ML estimates for real and hypothetical materials (not first-principles results):

When YbCu4Bi8 (space group I4/mmm, #139) is calculated with ML-r2SCAN (remark: without LO-TO splitting), the highest-frequency Γ mode without LO–TO splitting is 158 cm^-1.
We ran ML-r2SCAN on CuInZrSe3 (space group Cmcm, #63) (remark: without LO-TO splitting) and found that its highest-frequency Γ mode without LO–TO splitting is 230 cm^-1.